ML estimates for materials that may not exist (not simulated directly).

When monoclinic CuV2O4 (C2/c) is calculated with ML-r2SCAN+U, the electron band mass is 5 m0. When tetragonal Rb3Re2NCl10 (I4/mmm) is calculated with ML-r2SCAN+rVV10, the electron band mass is 6 m0. When trigonal palladium dioxide (P-3m1) is calculated with ML-r2SCAN+rVV10, the electron band mass is 0.9 m0. When CsLiMg2O3 (Ama2) is calculated with ML-DFT-r2SCAN, the electron band mass is 0.4 m0. We ran ML-DFT-r2SCAN on trigonal Co2Al4O9 (P-3c1) and found that its electron band mass is 5 m0. When ScGaS3 (Ama2) is calculated with ML-r2SCAN+rVV10, the electron band mass is 0.9 m0. When rhombohedral CdMgIn2Cl6 (R-3) is calculated with ML-r2SCAN+U+rVV10, the electron band mass is 0.6 m0. When orthorhombic Cd2BeSe3 (Cmc2_1) is calculated with ML-DFT-r2SCAN, the electron band mass is 0.16 m0. We ran ML-DFT-r2SCAN on CaTcO3 (Pm-3m) and found that its electron band mass is 1.0 m0. When hexagonal sodium aluminate (P6_3/mmc) is calculated with ML-DFT-r2SCAN, the electron band mass is 0.4 m0. When RbMnICl2 (P21/m) is calculated with ML-r2SCAN+U+rVV10, the electron band mass is 8 m0. We ran ML-DFT-r2SCAN on monoclinic KRb4AgBi2F12 (C2/c) and found that its electron band mass is 1.8 m0.